hexagonal SSr2Al5 in #194 | ML-DFT (r2SCAN) | Poisson coefficient: 0.234
CoPd2Pt4 in Amm2 | ML-DFT (r2SCAN) | Poisson coefficient: 0.354
tetragonal Hg2Po3Se3O12 in #123 | ML-DFT (r2SCAN) | Poisson coefficient: 0.316
orthorhombic CaSrNiRh in #38 | ML-DFT (r2SCAN) | Poisson coefficient: 0.291